None of the values below was calculated or measured; each is a machine-learned estimate of what the named method would yield. Some random noise has been added.

What does ML-r2SCAN give for the relaxed work of separation of a layer of Ga(010) on a substrate of NiSi2(110) (fluorite structure) with 7.8 atoms/nm² of B sandwiched between them (remark: not checked against measurements)? 1.40 J/m2.
ML-r2SCAN+rVV10 | an interface holding C at a dose of 1.2e15 cm^-2 between Al(111) and TaN(11-20) (ε-TaN structure) (remark: this method has passed no lab check, and failed one on pairs that react) | relaxed work of adhesion | 1.8 J/m²
In this work, the relaxed separation work for a film of NiAl(110) on Ti-ended TiB2(0001) (aluminium diboride structure) with Cl at 13.8 atoms per nm² at the interface (remark: this method has passed no lab check, and failed one on pairs that react) at the ML-r2SCAN+rVV10 level is 0.65 J/m².
For an interface holding a sheet density of 7.0e14 S atoms per cm² between W(110) and HfC(001) (rock salt structure) (remark: not checked against measurements), we find the ML-r2SCAN relaxed interfacial work of separation to be 0.63 J/m2.
The ML-r2SCAN+rVV10 value of the interfacial work of separation for a layer of Ta(110) on a substrate of HfO2(110) (polar orthorhombic hafnia structure) with B at 0.56 monolayer coverage sandwiched between them (remark: this method failed a lab check: a work of adhesion's change between two substrates) is 1.87 J/m².
If you need the relaxed interfacial work of separation for the Bi(0001)/ZrO2(101) (tetragonal zirconia structure) interface after the addition of Cl at an areal density of 13.2 nm^-2 (remark: this method failed a lab check: a work of adhesion's change between two substrates), ML-r2SCAN+rVV10 gives about 0.45 J/m².
We report the ML-r2SCAN+rVV10 interfacial work of separation for the Ta(110)/tetragonal zirconia-type HfO2(001) stack with F at 0.80 monolayer coverage between the layers (remark: this method failed a lab check: a work of adhesion's change between two substrates) as 0.9 J/m2.
Modelling a film of Sn(100) on rock salt-type TaN(110) with Cl at 8.6 atoms per nm² at the interface (remark: this method has passed no lab check, and failed one on pairs that react) with ML-r2SCAN+rVV10, one finds that the work of separation is 0.7 J/m2.
Within ML-r2SCAN, the interfacial work of separation for the Pd(111)/ZnWO4(010) (wolframite structure) interface with 0.15 ML of Al (remark: not checked against measurements) comes to about 0.9 J/m2.
ML-r2SCAN predicts the interfacial work of separation for a layer of Ag(111) on a substrate of rhenium diboride-type ReB2(11-20) with 11.4 O atoms per square nanometre sandwiched between them (remark: not checked against measurements) to be 0.70 J/m².
Question: For the Mo(110)/TaN(11-20) (ε-TaN structure) boundary decorated with Cl at 14.0 atoms per nm² (remark: not checked against measurements), what is the relaxed separation work (lower of the values for leaving the impurity on the film or on the substrate) in ML-r2SCAN? Answer: 0.97 J/m².
Modelling Sn(100) deposited over B impurities at 1.4e15 cm⁻² on YF3(010) (β-YF3 structure) (remark: this method failed a lab check: a work of adhesion's change between two substrates) with ML-r2SCAN+rVV10, one finds that the relaxed adhesion energy (work per area to split the interface, minimized over which surface keeps the impurity) is 0.42 J/m2.
Method: ML-r2SCAN; property: relaxed work of separation; structure: the Sn(100)/ZrSiO4(100) (zircon structure) boundary decorated with 11.4 Cl atoms per square nanometre (remark: not checked against measurements); value: 0.2 J/m2.
What does ML-r2SCAN+rVV10 give for the interfacial work of separation (both surfaces relaxed, impurity retained by the one that binds it more strongly) of Pb(111) bonded to NaCl(110) (rock salt structure) with 2.7e14 O atoms per square centimetre in between (remark: this method failed a lab check: a work of adhesion's change between two substrates)? 0.35 J/m².
The ML-r2SCAN+rVV10 number for the relaxed interfacial work of separation of the Ni(111)/VN(110) (rock salt structure) stack with F impurities at 1.2e15 cm⁻² between the layers (remark: this method has passed no lab check, and failed one on pairs that react) is about 0.11 J/m2.
